Machine-learning estimates, not calculations

At the ML-estimated r2SCAN+rVV10 level, P63/mcm Sc5Si3(0001) on P63/mmc NiSb(0001) shows a work of separation (WoS) of 3.35 J m⁻².
At the ML-estimated r2SCAN+rVV10 level, P-62m Pd2Si(10-10) on P21/m Ta2Se3(10-1) shows a work of separation (WoS) of 1.05 J m⁻².
According to ML-estimated r2SCAN+rVV10, P63/mmc MoTe2(0001) on Cmcm TlI(001) has a work of separation (WoS) of 0.3 J m⁻².
At the ML-estimated r2SCAN+rVV10 level, Ti-terminated aluminium diboride-type TiB2(0001) covered by Ga(010) (remark: this method has passed no lab check, and failed one on pairs that react) shows an interfacial cleavage energy of 4.01 J m⁻².
At the ML-estimated r2SCAN+rVV10 level, Zr3GeO8(101) covered by ZnSnSb2(101) shows a work of separation (WoS) of 0.96 J m⁻².
At the ML-estimated r2SCAN+rVV10 level, ZnIn2Se4(100) covered by CuAu(001) (remark: this method failed a lab check: work of separation) shows a work of separation (WoS) of 1.45 J m⁻².
At the ML-estimated r2SCAN+rVV10 level, P6/mmm YCo5(0001) on P-3m1 Ta2C(0001) shows a work of separation (WoS) of 5.16 J m⁻².
At the ML-estimated r2SCAN+rVV10 level, InTaO4(110) covered by LuRh2(110) (remark: this method failed a lab check: work of separation) shows a work of separation (WoS) of 2.87 J m⁻².